Estimates for ideal, clean interfaces

Within ML-r²SCAN+rVV10, rhombohedral Mo3Te4(10-11) on top of orthorhombic NiSi(001) is found to have a W_sep of 1.4 J/m².
Within ML-r²SCAN+rVV10, tetragonal TaNi2(001) on top of cubic ZrIr3(110) is found to have a W_sep of 5.1 J/m².
tetragonal TiAl3(112) on top of tetragonal ScPO4(110) was studied in ML-r²SCAN+rVV10 (remark: this method failed a lab check: work of separation), where its W_sep equals 0.8 J/m².
Fm-3m Ag(110) on Pm-3m ScF3(110) was studied in ML-r²SCAN+rVV10 (remark: this method failed a lab check: work of separation), where its W_sep equals 0.3 J/m².
Within ML-r²SCAN+rVV10, hexagonal Ti2InN(0001) on top of trigonal La2O2S(01-11) (remark: this method failed a lab check: work of separation) is found to have a W_sep of 1.9 J/m².
Within ML-r²SCAN+rVV10, cubic Ir(111) on top of tetragonal Si3Ge(112) [diamond structure (110)] (remark: this method failed a lab check: work of separation) is found to have a W_sep of 4.3 J/m².
hexagonal ZnO(10-10) on top of trigonal CaSb2O6(10-11) was studied in ML-r²SCAN+rVV10, where its W_sep equals 1.2 J/m².
Within ML-r²SCAN+rVV10, cubic PrPt2(110) on top of cubic YPt2(110) is found to have a W_sep of 3.9 J/m².
Within ML-r²SCAN+rVV10, hexagonal ThIr5(10-10) on top of hexagonal Li3P(0001) (remark: this method failed a lab check: work of separation) is found to have a W_sep of 1.7 J/m².
Within ML-r²SCAN+rVV10, tetragonal NbP(001) on top of trigonal ZrTe2(0001) is found to have a W_sep of 1.9 J/m².
F-43m GaSb(110) on Fm-3m SrCl2(111) was studied in ML-r²SCAN+rVV10, where its W_sep equals 0.3 J/m².
Within ML-r²SCAN+rVV10, cubic K(100) on top of rhombohedral LaCuO3(11-20) is found to have a W_sep of 1.8 J/m².
Within ML-r²SCAN+rVV10, orthorhombic TiSi(210) on top of orthorhombic Ca2Si(001) (remark: this method failed a lab check: work of separation) is found to have a W_sep of 1.4 J/m².
Within ML-r²SCAN+rVV10, Rh(111) on a monazite-type LaPO4(001) substrate (remark: this method failed a lab check: a work of adhesion's change between two substrates) is found to have a W_sep of 0.9 J/m².
Within ML-r²SCAN+rVV10, Pnma Cr3C(010) on Pm-3m LuMg(100) is found to have a W_sep of 3.9 J/m².
Within ML-r²SCAN+rVV10, Pm-3m PrMg(110) on I4/mmm MoSi2(001) is found to have a W_sep of 3.1 J/m².
hexagonal YB2(11-20) on top of orthorhombic LaGaO3(100) was studied in ML-r²SCAN+rVV10 (remark: this method failed a lab check: work of separation), where its W_sep equals 3 J/m².
hexagonal YbSi2(11-20) on top of cubic Rb2SnCl6(111) was studied in ML-r²SCAN+rVV10 (remark: this method failed a lab check: work of separation), where its W_sep equals 0.6 J/m².
Pm-3m YbIn(110) on Fm-3m PbS(110) was studied in ML-r²SCAN+rVV10 (remark: this method failed a lab check: work of separation), where its W_sep equals 1.5 J/m².
Pt(111) on an anti-anatase-type Mo2N(101) substrate was studied in ML-r²SCAN+rVV10 (remark: this method has passed no lab check, and failed one on pairs that react), where its W_sep equals 4 J/m².
Within ML-r²SCAN+rVV10, hexagonal Cr2AlC(10-10) on top of hexagonal V2GaC(10-10) is found to have a W_sep of 4.9 J/m².
Within ML-r²SCAN+rVV10, cubic TiC(100) on top of orthorhombic CaNb2O4(100) (remark: this method failed a lab check: work of separation) is found to have a W_sep of 1.6 J/m².
Within ML-r²SCAN+rVV10, tetragonal Mo2B(001) on top of cubic Pt(100) is found to have a W_sep of 6.3 J/m².
orthorhombic Sn2S3(001) on top of orthorhombic PbCl2(001) was studied in ML-r²SCAN+rVV10, where its W_sep equals 0.3 J/m².
Pm-3m CoAl(110) on Pnma MoO3(100) was studied in ML-r²SCAN+rVV10 (remark: this method failed a lab check: work of separation), where its W_sep equals 1.6 J/m².
Within ML-r²SCAN+rVV10, hexagonal BaAg5(0001) on top of orthorhombic ZnCl2(110) (remark: this method failed a lab check: work of separation) is found to have a W_sep of 1.1 J/m².
Within ML-r²SCAN+rVV10, cubic Pd(110) on top of tetragonal AlInAs2(100) [zincblende (110)] (remark: this method failed a lab check: work of separation) is found to have a W_sep of 3.1 J/m².
Within ML-r²SCAN+rVV10, orthorhombic Pt2Ge3(100) on top of cubic MgPd(100) is found to have a W_sep of 3 J/m².
cubic LaB6(111) on top of hexagonal Pt2Si3(0001) was studied in ML-r²SCAN+rVV10, where its W_sep equals 1.9 J/m².
Within ML-r²SCAN+rVV10, GaSe(0001) (P-6m2) on top of orthorhombic Bi2O2S(011) is found to have a W_sep of 0.3 J/m².
cubic VTc(100) on top of orthorhombic Cu3Sn(021) was studied in ML-r²SCAN+rVV10, where its W_sep equals 3.6 J/m².
cubic MgAg(110) on top of hexagonal TaSi2(10-11) was studied in ML-r²SCAN+rVV10, where its W_sep equals 2.2 J/m².